Learned estimates of DFT results for known or invented materials (not first-principles results):

Compound	Method	Remark	Result
β-(In₀.₁₂₅Ga₀.₈₇₅)₂O₃/β-(Al₀.₇₅Ga₀.₂₅)₂O₃ heterojunction on β-AlGaO₃(001)	an ML model of a dielectric-dependent hybrid + spin-orbit coupling	this method failed a lab check	conduction band offset Ec(β-Al₁.₅Ga₀.₅O₃) − Ec(β-In₀.₂₅Ga₁.₇₅O₃) 1.61 eV
β-Al₀.₂₅In₀.₂₅Ga₁.₅O₃/β-(Al₀.₆₂₅Ga₀.₃₇₅)₂O₃ heterojunction on β-Al₀.₇₅Ga₁.₂₅O₃(2̄01)	an ML model of a dielectric-dependent hybrid + spin-orbit coupling	this method failed a lab check	conduction band offset Ec(β-Al₁.₂₅Ga₀.₇₅O₃) − Ec(β-Al₀.₂₅In₀.₂₅Ga₁.₅O₃) 1.00 eV
β-Al₁.₅In₀.₂₅Ga₀.₂₅O₃/β-AlGaO₃ heterojunction on β-Al₁.₂₅Ga₀.₇₅O₃(001)	an ML model of a dielectric-dependent hybrid + spin-orbit coupling	this method failed a lab check	conduction band offset Ec(β-AlGaO₃) − Ec(β-Al₁.₅In₀.₂₅Ga₀.₂₅O₃) 0.12 eV
β-Al₀.₅In₀.₂₅Ga₁.₂₅O₃/β-(Al₀.₆₂₅Ga₀.₃₇₅)₂O₃ heterojunction on β-Ga₂O₃(001)	an ML model of a dielectric-dependent hybrid + spin-orbit coupling	this method failed a lab check	conduction band offset Ec(β-Al₁.₂₅Ga₀.₇₅O₃) − Ec(β-Al₀.₅In₀.₂₅Ga₁.₂₅O₃) 0.90 eV
β-Al₁.₅In₀.₂₅Ga₀.₂₅O₃/β-Al₁.₂₅In₀.₅Ga₀.₂₅O₃ heterojunction on β-Al₀.₅Ga₁.₅O₃(001)	an ML model of a dielectric-dependent hybrid + spin-orbit coupling	this method failed a lab check	conduction band offset Ec(β-Al₁.₂₅In₀.₅Ga₀.₂₅O₃) − Ec(β-Al₁.₅In₀.₂₅Ga₀.₂₅O₃) -0.48 eV
β-Al₀.₅In₀.₂₅Ga₁.₂₅O₃/β-Al₁.₂₅In₀.₅Ga₀.₂₅O₃ heterojunction on β-Ga₂O₃(001)	an ML model of a dielectric-dependent hybrid + spin-orbit coupling	this method failed a lab check	conduction band offset Ec(β-Al₁.₂₅In₀.₅Ga₀.₂₅O₃) − Ec(β-Al₀.₅In₀.₂₅Ga₁.₂₅O₃) 0.24 eV
Ba₀.₅Sr₀.₅Ti₀.₅Ge₀.₅O₃/SrHfO₃ heterojunction on BaZr₀.₇₅Ti₀.₂₅O₃(001)	an ML model of a dielectric-dependent hybrid + spin-orbit coupling	this method failed a lab check	conduction band offset Ec(SrHfO₃) − Ec(Ba₀.₅Sr₀.₅Ti₀.₅Ge₀.₅O₃) 1.80 eV
β-Al₀.₅In₀.₂₅Ga₁.₂₅O₃/β-AlIn₀.₅Ga₀.₅O₃ heterojunction on β-Ga₂O₃(001)	an ML model of a dielectric-dependent hybrid + spin-orbit coupling	this method failed a lab check	conduction band offset Ec(β-AlIn₀.₅Ga₀.₅O₃) − Ec(β-Al₀.₅In₀.₂₅Ga₁.₂₅O₃) -0.06 eV
BiGaO₃/KTa₀.₂₅Nb₀.₇₅O₃ heterojunction on BiGa₀.₇₅In₀.₂₅O₃(001)	an ML model of a dielectric-dependent hybrid + spin-orbit coupling	this method failed a lab check	conduction band offset Ec(KTa₀.₂₅Nb₀.₇₅O₃) − Ec(BiGaO₃) -0.93 eV
SrSnO₃/Sr₀.₅Ca₀.₅HfO₃ heterojunction on PbSnO₃(001)	an ML model of a dielectric-dependent hybrid + spin-orbit coupling	this method failed a lab check	conduction band offset Ec(Sr₀.₅Ca₀.₅HfO₃) − Ec(SrSnO₃) 2.41 eV
LaGa0.75Sc0.25O3/LaScO3 on K0.5Ag0.5Nb0.75Sb0.25O3(001)	an ML model of a dielectric-dependent hybrid + spin-orbit coupling	this method failed a lab check	conduction band offset Ec(LaScO₃) − Ec(LaGa₀.₇₅Sc₀.₂₅O₃) -0.14 eV
β-(Al₀.₇₅Ga₀.₂₅)₂O₃/β-Ga₂O₃ heterojunction on β-Ga₂O₃(2̄01)	an ML model of a dielectric-dependent hybrid + spin-orbit coupling	this method failed a lab check	conduction band offset Ec(β-Ga₂O₃) − Ec(β-Al₁.₅Ga₀.₅O₃) -1.22 eV
β-Al₁.₂₅In₀.₂₅Ga₀.₅O₃/β-(Al₀.₃₇₅Ga₀.₆₂₅)₂O₃ heterojunction on β-Al₀.₅In₀.₂₅Ga₁.₂₅O₃(010)	an ML model of a dielectric-dependent hybrid + spin-orbit coupling	this method failed a lab check	conduction band offset Ec(β-Al₀.₇₅Ga₁.₂₅O₃) − Ec(β-Al₁.₂₅In₀.₂₅Ga₀.₅O₃) 0.02 eV
Y0.5Bi0.5ScO3/Sr0.5Pb0.5Sn0.5Ti0.5O3 on BiSc0.25Lu0.75O3(001)	an ML model of a dielectric-dependent hybrid + spin-orbit coupling	this method failed a lab check	conduction band offset Ec(Sr₀.₅Pb₀.₅Sn₀.₅Ti₀.₅O₃) − Ec(Y₀.₅Bi₀.₅ScO₃) -0.51 eV
KTaO₃/PbSnO₃ heterojunction on LSAT(001)	an ML model of a dielectric-dependent hybrid + spin-orbit coupling	this method failed a lab check	conduction band offset Ec(PbSnO₃) − Ec(KTaO₃) 0.13 eV
β-Al₀.₂₅In₀.₅Ga₁.₂₅O₃/β-(Al₀.₃₇₅Ga₀.₆₂₅)₂O₃ heterojunction on β-AlIn₀.₂₅Ga₀.₇₅O₃(2̄01)	an ML model of a dielectric-dependent hybrid + spin-orbit coupling	this method failed a lab check	conduction band offset Ec(β-Al₀.₇₅Ga₁.₂₅O₃) − Ec(β-Al₀.₂₅In₀.₅Ga₁.₂₅O₃) 0.64 eV
β-Ga₂O₃/β-Al₀.₇₅In₀.₅Ga₀.₇₅O₃ heterojunction on β-AlGaO₃(001)	an ML model of a dielectric-dependent hybrid + spin-orbit coupling	this method failed a lab check	conduction band offset Ec(β-Al₀.₇₅In₀.₅Ga₀.₇₅O₃) − Ec(β-Ga₂O₃) -0.05 eV
SrHf₀.₅Ti₀.₅O₃/La₀.₅Bi₀.₅ScO₃ heterojunction on LaAlO₃(001)	an ML model of a dielectric-dependent hybrid + spin-orbit coupling	this method failed a lab check	conduction band offset Ec(La₀.₅Bi₀.₅ScO₃) − Ec(SrHf₀.₅Ti₀.₅O₃) 0.09 eV
BaHf₀.₅Ge₀.₅O₃/LaAl₀.₂₅Sc₀.₇₅O₃ heterojunction on Sr₀.₅Pb₀.₅TiO₃(001)	an ML model of a dielectric-dependent hybrid + spin-orbit coupling	this method failed a lab check	conduction band offset Ec(LaAl₀.₂₅Sc₀.₇₅O₃) − Ec(BaHf₀.₅Ge₀.₅O₃) 0.20 eV
LaAl₀.₅In₀.₅O₃/KTa₀.₂₅Sb₀.₇₅O₃ heterojunction on K₀.₅Ag₀.₅NbO₃(001)	an ML model of a dielectric-dependent hybrid + spin-orbit coupling	this method failed a lab check	conduction band offset Ec(KTa₀.₂₅Sb₀.₇₅O₃) − Ec(LaAl₀.₅In₀.₅O₃) -3.67 eV
AgNbO₃/AgSbO₃ heterojunction on LSAT(001)	an ML model of a dielectric-dependent hybrid + spin-orbit coupling	this method failed a lab check	conduction band offset Ec(AgSbO₃) − Ec(AgNbO₃) -1.30 eV
PbSn₀.₅Ti₀.₅O₃/K₀.₅Ag₀.₅NbO₃ heterojunction on PrScO₃(001)	an ML model of a dielectric-dependent hybrid + spin-orbit coupling	this method failed a lab check	conduction band offset Ec(K₀.₅Ag₀.₅NbO₃) − Ec(PbSn₀.₅Ti₀.₅O₃) -0.86 eV
Sr0.5Pb0.5Zr0.75Ti0.25O3/K0.5Na0.5SbO3 on Sr0.5Pb0.5SnO3(001)	an ML model of a dielectric-dependent hybrid + spin-orbit coupling	this method failed a lab check	conduction band offset Ec(K₀.₅Na₀.₅SbO₃) − Ec(Sr₀.₅Pb₀.₅Zr₀.₇₅Ti₀.₂₅O₃) -2.81 eV
CaSnO₃/LaAl₀.₂₅Sc₀.₇₅O₃ heterojunction on SrTiO₃(001)	an ML model of a dielectric-dependent hybrid + spin-orbit coupling	this method failed a lab check	conduction band offset Ec(LaAl₀.₂₅Sc₀.₇₅O₃) − Ec(CaSnO₃) 2.02 eV
β-(In₀.₁₂₅Ga₀.₈₇₅)₂O₃/β-(Al₀.₃₇₅Ga₀.₆₂₅)₂O₃ heterojunction on β-In₀.₂₅Ga₁.₇₅O₃(010)	an ML model of a dielectric-dependent hybrid + spin-orbit coupling	this method failed a lab check	conduction band offset Ec(β-Al₀.₇₅Ga₁.₂₅O₃) − Ec(β-In₀.₂₅Ga₁.₇₅O₃) 0.91 eV
BaTiO3/La0.5Y0.5Al0.75Lu0.25O3 on Ba0.5Pb0.5TiO3(001)	an ML model of a dielectric-dependent hybrid + spin-orbit coupling	this method failed a lab check	conduction band offset Ec(La₀.₅Y₀.₅Al₀.₇₅Lu₀.₂₅O₃) − Ec(BaTiO₃) 3.48 eV
NaTaO3/Sr0.5Pb0.5TiO3 on KNbO3(001)	an ML model of a dielectric-dependent hybrid + spin-orbit coupling	this method failed a lab check	conduction band offset Ec(Sr₀.₅Pb₀.₅TiO₃) − Ec(NaTaO₃) -0.36 eV
β-Al0.5In0.25Ga1.25O3/β-Al0.75Ga1.25O3 on β-AlGaO3(001)	an ML model of a dielectric-dependent hybrid + spin-orbit coupling	this method failed a lab check	conduction band offset Ec(β-Al₀.₇₅Ga₁.₂₅O₃) − Ec(β-Al₀.₅In₀.₂₅Ga₁.₂₅O₃) 0.55 eV
β-Al₀.₇₅In₀.₅Ga₀.₇₅O₃/β-(Al₀.₆₂₅Ga₀.₃₇₅)₂O₃ heterojunction on β-Al₁.₂₅In₀.₅Ga₀.₂₅O₃(2̄01)	an ML model of a dielectric-dependent hybrid + spin-orbit coupling	this method failed a lab check	conduction band offset Ec(β-Al₁.₂₅Ga₀.₇₅O₃) − Ec(β-Al₀.₇₅In₀.₅Ga₀.₇₅O₃) 0.74 eV
SrTiO₃/SrSnS₃ heterojunction on NaTa₀.₅Sb₀.₅O₃(001)	an ML model of a dielectric-dependent hybrid + spin-orbit coupling	this method failed a lab check	conduction band offset Ec(SrSnS₃) − Ec(SrTiO₃) -0.20 eV
β-AlGaO3/β-Al1.5Ga0.5O3 on β-Al0.25Ga1.75O3(001)	an ML model of a dielectric-dependent hybrid + spin-orbit coupling	this method failed a lab check	conduction band offset Ec(β-Al₁.₅Ga₀.₅O₃) − Ec(β-AlGaO₃) 0.37 eV
SrSn₀.₅Ti₀.₅O₃/KTa₀.₅Nb₀.₅O₃ heterojunction on PrScO₃(001)	an ML model of a dielectric-dependent hybrid + spin-orbit coupling	this method failed a lab check	conduction band offset Ec(KTa₀.₅Nb₀.₅O₃) − Ec(SrSn₀.₅Ti₀.₅O₃) -1.54 eV